Estimates for ideal, clean interfaces

When a film of orthorhombic scandium digermanide (021) on monoclinic niobium diantimonide (001) is calculated with ML-r²SCAN+rVV10, the separation work is 2.27 J/m2. We ran ML-r²SCAN+rVV10 on C2/m NbTe2(20-1) on Pnma TiSi(110) and found that its separation work is 0.94 J/m2. When a film of CsCl-type thallium chloride (110) on cubic copper(I) iodide (110) is calculated with ML-r²SCAN+rVV10, the separation work is 0.29 J/m2. We ran ML-r²SCAN+rVV10 on a film of cubic LaRu<sub>2</sub> (100) on cubic AuZn (111) and found that its separation work is 2.76 J/m2. We ran ML-r²SCAN+rVV10 on a film of antiperovskite K<sub>3</sub>OI (110) on orthorhombic phosphorus (010) and found that its separation work is 0.28 J/m2. When a film of face-centered cubic nickel (110) on cubic zirconium dodecaboride (110) is calculated with ML-r²SCAN+rVV10, the separation work is 4.7 J/m2. We ran ML-r²SCAN+rVV10 on a film of monoclinic yttrium tantalate (001) on cubic silicon (110) and found that its separation work is 1.23 J/m2. When Pm-3m VTc(100) on R-3m Bi2Se3(0001) is calculated with ML-r²SCAN+rVV10 (remark: this method failed a lab check: work of separation), the separation work is 2.65 J/m2. We ran ML-r²SCAN+rVV10 on a film of hexagonal Nb<sub>4</sub>AlC<sub>3</sub> (0001) on cubic TiW (100) [bcc (100)] and found that its separation work is 3.98 J/m2. When a film of orthorhombic BiTi<sub>8</sub>O<sub>7</sub> (010) on monoclinic hafnium triselenide (101) is calculated with ML-r²SCAN+rVV10 (remark: this method failed a lab check: work of separation), the separation work is 0.74 J/m2. When a film of orthorhombic CaAg (010) on tetragonal MnPd (001) is calculated with ML-r²SCAN+rVV10, the separation work is 1.99 J/m2. We ran ML-r²SCAN+rVV10 on a film of orthorhombic LaRh (001) on orthorhombic Pd<sub>3</sub>B (001) and found that its separation work is 2.96 J/m2. We ran ML-r²SCAN+rVV10 on cadmium (0001) on Mo-terminated trimolybdenum silicide (001) (remark: this method has passed no lab check, and failed one on pairs that react) and found that its ideal work of separation (W<sub>sep</sub>) is 2.21 J/m2. When a film of cubic ZrIr<sub>3</sub> (111) on hexagonal Ta<sub>4</sub>AlC<sub>3</sub> (0001) is calculated with ML-r²SCAN+rVV10, the separation work is 5.54 J/m2. When a film of cubic lanthanum monoselenide (100) on orthorhombic SrCaSn (001) is calculated with ML-r²SCAN+rVV10 (remark: this method failed a lab check: work of separation), the separation work is 0.82 J/m2. We ran ML-r²SCAN+rVV10 on a film of rhombohedral LiPb (11-20) on rutile iridium oxide (100) and found that its separation work is 2.56 J/m2. When a film of hexagonal rhenium (0001) on hexagonal Hf<sub>3</sub>Al<sub>3</sub>C<sub>5</sub> (0001) is calculated with ML-r²SCAN+rVV10, the separation work is 3.74 J/m2. When Fm-3m Co(110) on P63mc CdS(11-20) is calculated with ML-r²SCAN+rVV10 (remark: this method failed a lab check: work of separation), the separation work is 1.76 J/m2. We ran ML-r²SCAN+rVV10 on a film of hexagonal Ta<sub>5</sub>N<sub>6</sub> (0001) on rhombohedral nickel titanate (0001) (remark: this method failed a lab check: work of separation) and found that its separation work is 4.49 J/m2. We ran ML-r²SCAN+rVV10 on a film of hexagonal rhenium (10-10) on hexagonal PtSb (10-11) and found that its separation work is 3.19 J/m2. We ran ML-r²SCAN+rVV10 on a film of Cu3Au-type PaIr<sub>3</sub> (100) on tetragonal rubidium azide (112) (remark: this method failed a lab check: work of separation) and found that its separation work is 0.9 J/m2. When iron (110) on Nb-terminated niobium diboride (0001) is calculated with ML-r²SCAN+rVV10 (remark: this method has passed no lab check, and failed one on pairs that react), the ideal work of separation (W<sub>sep</sub>) is 5.16 J/m2. We ran ML-r²SCAN+rVV10 on palladium (001) on magnesium titanate (0001) (remark: this method failed a lab check: a work of adhesion's change between two substrates) and found that its ideal work of separation (W<sub>sep</sub>) is 1.01 J/m2. We ran ML-r²SCAN+rVV10 on a film of orthorhombic SrSi<sub>6</sub>N<sub>8</sub> (100) on orthorhombic dicalcium germanide (100) and found that its separation work is 1.98 J/m2. We ran ML-r²SCAN+rVV10 on a film of monoclinic hafnium trisulfide (001) on orthorhombic tin monosulfide (100) and found that its separation work is 0.34 J/m2. We ran ML-r²SCAN+rVV10 on a film of B2 TiRe (110) on orthorhombic Ti<sub>9</sub>Se<sub>2</sub> (010) and found that its separation work is 3.64 J/m2. We ran ML-r²SCAN+rVV10 on a film of L21 Co<sub>2</sub>FeAl (111) on tetragonal Ca<sub>3</sub>BN<sub>3</sub> (110) (remark: this method failed a lab check: work of separation) and found that its separation work is 2.34 J/m2. We ran ML-r²SCAN+rVV10 on a film of orthorhombic Cu<sub>2</sub>SnTe<sub>3</sub> (010) on cubic LaPb<sub>3</sub> (110) and found that its separation work is 1.08 J/m2. We ran ML-r²SCAN+rVV10 on a film of rhombohedral PdCoO<sub>2</sub> (01-15) on cubic cesium tellurium chloride (100) (remark: this method failed a lab check: work of separation) and found that its separation work is 0.4 J/m2. We ran ML-r²SCAN+rVV10 on Fddd Ag2SO4(001) on P-3m1 Ba3MgNb2O9(0001) and found that its separation work is 1.19 J/m2. When a film of tetragonal niobium tetratelluride (110) on tetragonal zinc fluoride (100) is calculated with ML-r²SCAN+rVV10 (remark: this method failed a lab check: work of separation), the separation work is 0.29 J/m2. When I4/mmm NbGa3(001) on P4/nmm ZrS(001) is calculated with ML-r²SCAN+rVV10, the separation work is 1.86 J/m2.